Task: estimate the ML-r2SCAN+rVV10 with HSE06 band edges result for tetragonal bismuth oxyselenide (112) on a cubic cadmium sulfide (110) substrate.
Answer: valence band offset ΔE_v (positive if lower in CdS) 0.43 eV